Machine-learning estimates, not calculations

crystal	functional	remark	result
trigonal silica(10-10)/orthorhombic OsAs2(010)	estimated r2SCAN+rVV10	-	ideal work of separation (W_sep) 1.88 J m-2
CuZn(110) in contact with Ca-terminated calcium zirconate (010) (orthorhombic perovskite type)	estimated r2SCAN+rVV10	this method failed a lab check: a work of adhesion's change between two substrates	separation work 1.01 J m-2
Pm-3n V3Ge(110) on C2/m Lu2Si2O7(010)	estimated r2SCAN+rVV10	this method failed a lab check: work of separation	ideal work of separation (W_sep) 2.09 J m-2
I41md NbAs(001) on Pm-3n Nb3Au(100)	estimated r2SCAN+rVV10	-	ideal work of separation (W_sep) 4.25 J m-2
C2/m Al2O3(100) on Pm-3m TlCl(110)	estimated r2SCAN+rVV10	-	ideal work of separation (W_sep) 0.6 J m-2
tetragonal niobium tetratelluride (110)/orthorhombic ditungsten carbide (101)	estimated r2SCAN+rVV10	-	ideal work of separation (W_sep) 2.43 J m-2
P63/mmc Dy(0001) on Fd-3m LiGa(100)	estimated r2SCAN+rVV10	-	ideal work of separation (W_sep) 2.14 J m-2
hexagonal scandium diboride (10-11)/cubic boron nitride (110)	estimated r2SCAN+rVV10	this method failed a lab check: work of separation	ideal work of separation (W_sep) 1.59 J m-2
orthorhombic YGe(001)/cubic lead sulfide (100)	estimated r2SCAN+rVV10	this method failed a lab check: work of separation	ideal work of separation (W_sep) 1.2 J m-2
tetragonal SrNb4O6(001)/hexagonal vanadium diboride (10-12)	estimated r2SCAN+rVV10	-	ideal work of separation (W_sep) 2.77 J m-2
tetragonal Nb21S8(100)/hexagonal ScAl3C3(0001)	estimated r2SCAN+rVV10	this method failed a lab check: work of separation	ideal work of separation (W_sep) 2.78 J m-2
cubic titanium carbide (100)/orthorhombic tetraindium tritelluride (010)	estimated r2SCAN+rVV10	this method failed a lab check: work of separation	ideal work of separation (W_sep) 0.5 J m-2